Provenance: each value below was estimated by a machine-learned model emulating the named method, and none was calculated or measured. Some random noise has been added.

ML-DFT-r2SCAN | a film of Ag(111) on HfO2(111) (baddeleyite type) with a sheet density of 8.2e14 Cl atoms per cm² at the interface (remark: not checked against measurements) | work of separation after relaxation | about 0.4 J/m²
Within ML-r2SCAN+rVV10, the relaxed adhesion energy (work per area to split the interface, minimized over which surface keeps the impurity) for Ga2O3(010) (β-gallia type) coated with Ni(001), with Cl at a coverage of 0.32 ML at the boundary (remark: this method failed a lab check: a work of adhesion's change between two substrates) comes to about 0.2 J/m².
Estimated binding energy E_b (neutral defects, positive = bound) for the Sr_Si-Ba_Si complex in Si (ML-DFT-HSE06): about 2.3 eV.
For the As(Se)-Co(i) associate in 2H-WSe2 (P63/mmc, hexagonal), we find the ML-DFT-HSE06 binding energy (positive if they attract) (between neutral defects) to be 1.8 eV.
We consider Bi on O's site next to P on Zn's site in wurtzite ZnO (P63mc), for which the ML-DFT-HSE06 pair binding energy (neutral pair from neutral constituents, positive = bound) is 2.1 eV.
Estimated pair binding energy (neutral defects, positive = bound) for the Se–Zn complex (Se(Ge)–Zn(i)) in zinc-blende Si0.5Ge0.5 (ordered alloy structure) (ML-DFT-HSE06): 1.3 eV.
System: the Ag(111)/Fe2P-structured Pd2Si(11-21) stack with a sheet density of 6.6e14 Zr atoms per cm² between the layers (remark: not checked against measurements); functional: ML-DFT-r2SCAN; relaxed separation work: about 2.4 J/m².
Within the ML-DFT-HSE06 approximation, the complex binding energy (neutral defects, energy released on pairing) for the (Ni_Si–Hᵢ) defect complex in diamond cubic Si takes the value about 2.1 eV.
When the Na interstitial at the interface that Si3Ge(001) forms with HfO2 (remark: an idealized interface; a learned potential made the glass) is treated with ML-DFT-r2SCAN, the interface segregation energy is -3.7 eV.
Here the pairing energy (isolated defects minus complex) for neutral defects for interstitial H next to interstitial Ti in theta-Al2O3 (C2/m) is given by ML-DFT-HSE06 as 2.0 eV.
